Provenance: each value below was estimated by a machine-learned model emulating the named method, and none was calculated or measured. Some random noise has been added.

The predicted defect binding energy (pair and separate parts all uncharged, positive means bound) for the F_O substitutional defect in the first coordination shell of Mn at an interstitial site in Hf0.5Zr0.5O2 in hafnia's polar orthorhombic form, with Hf and Zr in alternate (001) planes, using surrogate HSE06, is 0.2 eV.
The short answer is that the surrogate HSE06 defect-pair binding energy for an extra Pd atom between lattice sites with a single Pd interstitial as its nearest neighbour in quartz-type GeO2 (remark: all defects neutral) is about 2.2 eV.
Question: For Sn on a host lattice site at the interface between Sc5Sn3 (relaxed from COD 8104090) and Si(001) (remark: an idealized interface), what is the segregation energy (energy change on moving the dopant from inside the semiconductor to its most stable interface site) in surrogate r2SCAN? Answer: about -0.95 eV.
In the surrogate r2SCAN description of an interface between Ti5Sn3 and Si(001) containing Al on the Si sublattice (remark: an idealized interface), the energy of segregation (dopant at the optimal interface site minus dopant in the semiconductor) is -1.5 eV.
If surrogate r2SCAN+rVV10 is used for Ca(111)/Sc2O3(110) (bixbyite structure) with H impurities at 7.3e14 cm⁻² between film and substrate (remark: this method failed a lab check: a work of adhesion's change between two substrates), the resulting relaxed work of adhesion is about 1.6 J/m².
Modelling Cr at an interstitial site at the buried interface of In-covered SiGe(001) (remark: an idealized interface) with surrogate r2SCAN, one finds that the segregation energy (minimum dopant energy over interface sites minus its energy within the semiconductor) is about -0.7 eV.
Surrogate HSE06 | substitutional Si on the Ti site directly beside one Nb atom in an interstitial position in rutile TiO2 (remark: all defects neutral) | defect-defect binding energy | about 0.5 eV
We report the surrogate r2SCAN interfacial dopant segregation energy for the B interstitial at an interface site in the Re/SiGe(110) stack (remark: an idealized interface) as about -3.8 eV.
The work of adhesion (energy per area to part the interface into relaxed surfaces, leaving the impurity where the energy is lower) obtained with surrogate r2SCAN+rVV10 for the Ir(001)/YVO4(100) (zircon structure) interface after the addition of Ti impurities at 7.9e14 cm⁻² (remark: this method failed a lab check: a work of adhesion's change between two substrates) is 1.5 J/m².
In surrogate HSE06, the trapping energy (energy released when the neutral cluster binds one more neutral interstitial) associated with vanadium at an interstitial site added to a vacancy with three Bi on neighbouring lattice sites in Si is 1.5 eV.
As for the nearest-neighbour pair of the Ru_i defect and a single W interstitial in quartz-type GeO2 (remark: all defects neutral), the defect-pair binding energy with surrogate HSE06 comes out at 3.30 eV.
The surrogate HSE06 number for the total binding energy of a vacancy whose nearest neighbours include one Al and three B in Ge (remark: all defects neutral) is 0.27 eV.
